Machine-learning estimates, not calculations

estimated HSE06 gives the complex formed by a substitutional N impurity at the O site and a substitutional Sn impurity at the Hf site in orthorhombic hafnium oxide HfO2 (Pca21) (remark: shallow levels aren't counted) an E(5+/3+) - E_VBM of 1.04 eV.

ML-predicted HSE06 predicts that the complex formed by a substitutional Ga impurity at the Ce site and interstitial Ni in cubic CeO2 has a binding energy Eb (> 0 is attractive) for Ga_Ce[1-] + Ni_i[2+] -> (Ga_Ce–Ni_i)[1+] of 1.34 eV.

ML-HSE06 gives Cu on Zn's site next to interstitial Cu in wurtzite ZnO (P63mc) (remark: shallow levels aren't counted) an E(1+/0) - E_VBM of 1.82 eV.

estimated HSE06 predicts that Na on In's site next to a vacancy of In in bixbyite In2O3 (Ia-3) has a binding energy Eb (> 0 is attractive) for Fermi energy at the conduction band edge of -0.85 eV.

estimated HSE06 predicts that the complex formed by a substitutional Cl dopant and a substitutional Si dopant in Ge-I has a binding energy Eb (> 0 is attractive) for Fermi energy at mid-gap of 0.26 eV.

surrogate HSE06 predicts that the complex formed by a substitutional As impurity at the F site and a substitutional S impurity at the F site in fluorite CaF2 has a binding energy Eb (> 0 is attractive) for As_F[2+] + S_F[3+] -> (As_F–S_F)[5+] of 1.47 eV.

ML-predicted HSE06 predicts that C on N's site next to Mn on Al's site in wurtzite AlN (P63mc) has a binding energy Eb (> 0 is attractive) for C_N[1-] + Mn_Al[0] -> (C_N–Mn_Al)[1-] of 0.71 eV.

surrogate HSE06 predicts that the complex formed by a substitutional B impurity at the Sn site and a substitutional Zn impurity at the Sn site in rutile SnO2 (P42/mnm) has a binding energy Eb (> 0 is attractive) for neutral pair from neutral constituents of 1.36 eV.

estimated HSE06 predicts that the complex formed by a substitutional Al impurity at the In site and a substitutional Li impurity at the In site in monoclinic indium gallium zinc oxide InGaZnO4 (P2/m) (an ordered alloy) (remark: shallow levels aren't counted) has an E(0/1-) - E_VBM of 0.82 eV.

estimated HSE06 gives the complex formed by a substitutional La impurity at the Zr site and a native O interstitial in monoclinic hafnium zirconium oxide HfZrO4 (Pc) (an ordered alloy) a binding energy Eb (> 0 is attractive) for neutral pair from neutral constituents of 0.8 eV.

ML-estimated r²SCAN gives Ti hopping between interstitial positions in hexagonal tungsten selenide WSe2 (P63/mmc) (bulk 2H, charge state +1) a migration barrier of 1.64 eV.

ML-HSE06 gives the complex formed by a substitutional Mo impurity at the Ga site and interstitial N in zincblende GaAs (F-43m) a binding energy Eb (> 0 is attractive) for Mo_Ga[1+] + N_i[1-] -> (Mo_Ga–N_i)[0] of 1.06 eV.

ML-estimated r²SCAN predicts that Ta hopping between interstitial positions in tetragonal tin oxide SnO (P4/nmm) (tetragonal, charge state +1) has a migration barrier of 1.21 eV.

ML-HSE06 predicts that Ag on Si's site next to Sn on Si's site in beta-Si3N4 (P63/m) (remark: shallow levels aren't counted) has an E(1+/0) - E_VBM of 0.09 eV.

ML-estimated HSE06 gives the complex formed by a substitutional P impurity at the N site and interstitial F in cubic BN (F-43m) a binding energy Eb (> 0 is attractive) for P_N[1+] + F_i[1+] -> (P_N–F_i)[2+] of 2.24 eV.

ML-predicted r²SCAN gives W migration by the interstitial mechanism in YOF (R-3m) (rhombohedral, charge +3) a migration barrier of 2.11 eV.

ML-HSE06 predicts that the complex formed by a substitutional Na impurity at the Mo site and interstitial Ni in 2H-MoS2 has a binding energy Eb (> 0 is attractive) for Fermi energy at the conduction band edge of 0.87 eV.

surrogate r²SCAN predicts that Zn migration by the vacancy mechanism in TiC (Fm-3m) (rock-salt, on C's site, paired with a vacancy of C) has a migration barrier of 4.88 eV.

ML-HSE06 gives the complex formed by a substitutional Br impurity at the As site and interstitial Li in cubic BAs a binding energy Eb (> 0 is attractive) for neutral pair from neutral constituents of 0.38 eV.

surrogate HSE06 gives the complex formed by a substitutional Ba impurity at the Si site and a substitutional Zn impurity at the Hf site in zircon-type HfSiO4 (remark: shallow levels aren't counted) an E_CBM - E(2+/1+) of 6.74 eV.

ML-r²SCAN predicts that vacancy-mediated I diffusion on the Si sublattice in hexagonal SiC (P63mc) (4H, charge state -1) has a migration barrier of 4.78 eV.

ML-HSE06 gives the complex formed by a substitutional B impurity at the Si site and interstitial Fe in alpha-quartz SiO2 (P3221) a binding energy Eb (> 0 is attractive) for Fermi energy at mid-gap of 1.79 eV.

ML-estimated HSE06 gives the complex formed by a substitutional Ba impurity at the Zr site and a substitutional Ca impurity at the Zr site in monoclinic ZrO2 (P21/c) a binding energy Eb (> 0 is attractive) for Ba_Zr[2-] + Ca_Zr[2-] -> (Ba_Zr–Ca_Zr)[4-] of -0.45 eV.

surrogate HSE06 predicts that the complex formed by a substitutional C impurity at the La site and a substitutional Sr impurity at the La site in hexagonal La2O3 has a binding energy Eb (> 0 is attractive) for C_La[3+] + Sr_La[0] -> (C_La–Sr_La)[3+] of 0.91 eV.

ML-estimated HSE06 predicts that the complex formed by a substitutional Ga impurity at the Si site and antisite N on the O sublattice in orthorhombic Si2N2O (Cmc21) has a binding energy Eb (> 0 is attractive) for Ga_Si[0] + N_O[0] -> (Ga_Si–N_O)[0] of 0.91 eV.

ML-predicted r²SCAN predicts that Nb hopping between interstitial positions in cubic Si (Fd-3m) (diamond-cubic, charge state 0) has a migration barrier of 2.3 eV.

ML-HSE06 gives the complex formed by interstitial Cu and interstitial Mn in cubic InP (F-43m) a binding energy Eb (> 0 is attractive) for neutral pair from neutral constituents of 0.28 eV.

estimated HSE06 gives P on N's site next to Sn on Ga's site in wurtzite GaN (P63mc) a binding energy Eb (> 0 is attractive) for neutral pair from neutral constituents of -0.06 eV.

surrogate HSE06 gives Re on Ga's site next to Si on Ga's site in zinc-blende GaP (F-43m) a binding energy Eb (> 0 is attractive) for Re_Ga[0] + Si_Ga[1+] -> (Re_Ga–Si_Ga)[1+] of 0.1 eV.

ML-r²SCAN gives vacancy-mediated Sc diffusion on the Ga sublattice in cubic gallium antimonide GaSb (F-43m) (zinc-blende, charge state -1) a migration barrier of 1.75 eV.

estimated HSE06 gives the complex formed by a substitutional Cu impurity at the Y site and interstitial N in cubic Y2O3 (remark: shallow levels aren't counted) an E(1-/2-) - E_VBM of 3.3 eV.

surrogate HSE06 predicts that the complex formed by a substitutional Ba impurity at the Mg site and a substitutional Nb impurity at the Mg site in rocksalt MgO (remark: shallow levels aren't counted) has an E(1+/0) - E_VBM of 5.35 eV.